Machine-learning estimates for possibly hypothetical materials (not simulated directly):

Calculations on FeHfI6 [Immm] with ML-PBEsol+U yield an α_el of 43.5 Å³ per formula unit.

Calculations on Hf9Mg7Zr2O22 [P6322] with ML-PBEsol+U yield a longitudinal g_max of 3 mV m/N.